Approximate values: calculated results with some random noise added.

In this work, the barrier to long-range migration in three dimensions for interstitial hafnium (Hfᵢ) diffusion in bixbyite Sc₂O₃ (Ia3̄, cubic, q=+4) (remark: In r2SCAN another form that isn't compact lies up to 0.1 eV below the one that the barrier counts from) at the approximate r2SCAN level is 3.2 eV.
In the approximate r²SCAN with HSE06 band edges description of Rh on amorphous SiO2 (remark: a learned potential made the glass; doubtful), the p-type barrier height is about 4.45 eV.
Evaluating the binding energy Eb (neutral defects, positive if bound) for the complex formed by an oxygen-for-carbon substitution and a sulfur-for-carbon substitution in 4H-SiC with approximate HSE06 gives 0.60 eV.
For the Σ11(113) Ir GB co-doped with Si at the large-volume substitutional site and H at interstitial position 2, the E_seg per defect expected from approximate r2SCAN is -0.80 eV.
The approximate r2SCAN upper limit on E_mig for 3D diffusion for interstitial sulfur (Sᵢ) diffusion in orthorhombic YF₃ (Pnma, orthorhombic, q=-2) is 0.64 eV.
Q: What is the approximate HSE06 metastable trap depth Ec − Et (+3/+2) for the complex formed by a carbon-for-nitrogen substitution and a zinc-for-aluminum substitution in AlN (remark: C_N–Zn_Al(+3) has rearranged away from the named sites)? A: 4.5 eV.
Q: What is the approximate HSE06 with spin–orbit coupling CBO (In₀.₀₆₂₅Ga₀.₉₃₇₅Sb relative to InAs) for the InAs/In₀.₀₆₂₅Ga₀.₉₃₇₅Sb interface, strained to GaSb (001)? A: 0.9 eV.
In approximate HSE06, the trap level Et − Ev (−1/−3) associated with the complex formed by a lanthanum-for-hafnium substitution and a magnesium-for-hafnium substitution in monoclinic HfO₂ (P2₁/c, monoclinic) (remark: the host may rearrange around La_Hf–Mg_Hf(-1)) is 1.81 eV.
In the case of 1L-BiOCl/1L-HfNBr, the CBO (BiOCl relative to HfNBr) from approximate r²SCAN+rVV10 with HSE06 band edges is -0.76 eV.
If approximate HSE06 with spin–orbit coupling is used for Si0.71875Ge0.28125/Si0.5Ge0.5 on Si0.5Ge0.5(001), the resulting VBO (Si₀.₇₁₈₇₅Ge₀.₂₈₁₂₅ relative to Si₀.₅Ge₀.₅) is about -0.21 eV.
In approximate dielectric-dependent hybrid with spin–orbit coupling, the CBO (Y₀.₅Bi₀.₅Sc₀.₂₅In₀.₇₅O₃ relative to Sr₀.₅Pb₀.₅HfO₃) associated with the Sr₀.₅Pb₀.₅HfO₃/Y₀.₅Bi₀.₅Sc₀.₂₅In₀.₇₅O₃ interface, strained to Sr₀.₅Pb₀.₅HfO₃ (001) (remark: this method failed a lab check: barrier for electrons) is about -0.2 eV.
Going by approximate HSE06 with spin–orbit coupling, the VBO (InAs₀.₉₃₇₅P₀.₀₆₂₅ relative to InAs₀.₆₈₇₅P₀.₃₁₂₅) for the InAs₀.₉₃₇₅P₀.₀₆₂₅/InAs₀.₆₈₇₅P₀.₃₁₂₅ interface, strained to InAs (001) should be 0.05 eV.
The approximate r2SCAN value of the E_seg at the most stable site for Mo dissolved in Ni at 400 K is about -0.5 eV.
Approximate HSE06 | La on Hf's site next to Si on Hf's site in monoclinic HfO2 (P21/c) (remark: some electrons of La_Hf–Si_Hf(-3) may be the host's own) | trap level Et − Ev (−1/−3) | about 4.89 eV
In the approximate r²SCAN (VASP, relaxed, k points: 4) description of the phosphorus interstitial at site 1 (4 Ti, 2 Ge and 1 Si neighbours) in an amorphous Ti₀.₆₂(Si,Ge)0.38 contact layer on Si₀.₅Ge₀.₅ (sample 4), the electron Schottky barrier shift ΔφBn is about 0.19 eV.
The entry for the complex formed by a carbon-for-oxygen substitution and a strontium-for-hafnium substitution in ordered Hf₀.₅Zr₀.₅O₂ (Pc, monoclinic, an ordered alloy) records the approximate r2SCAN trap level Et − Ev (0/−1) as about 2.72 eV.
